Estimates, from a fitted model

Columns: ML-estimated volume per atom [Å³/atom]; ML-estimated enthalpy of formation [eV/atom]; ML-estimated Debye temperature [K]
GaMnO4Pb 13.84, -1.86, 310
Br2H2NSb 20.2, -0.42, 160
BiBrC 27.0, 0.26, 130
hexagonal BiCd3 [#194] 24.8, -0.02, 110
PrCl0.95F0.05O 18.48, -3.53, 320
rhombohedral BrFY [#166] 22.1, -2.89, 230
Al4Pd4Tm3 18.37, -0.92, 270
AsCdH7O9Zn2 10.05, -1.30, 350
C4Cl2CuH4N2O 12.43, -0.22, 250
Bi7C12Ce21Mn8 22.5, -0.62, 220
BiF6H6InO3 10.74, -1.69, 280
Nd0.85Sm0.15Sn1.13Ge0.88 24.9, -0.72, 240
Bi(FeO2)3 12.75, -1.56, 390
Sb0.93Bi0.07SI 29.7, -0.32, 150
Sr3Lu2Zn5O11 13.42, -2.66, 390
Br4NaY 32.4, -2.05, 150
C2CaRu 13.90, -0.16, 410
monoclinic BrCe3Se8Si2 [#15] 26.3, -1.55, 220
F3Li 10.80, -1.51, 340
NaB5.99Te0.01H30C6IN12 10.37, -0.48, 310
CsO12P3Ti2 13.52, -2.83, 500
TeAs2Pb8O16 16.55, -1.30, 210
CsCuF6V 16.37, -2.73, 220
C4ClK8LiO2 23.7, -0.88, 250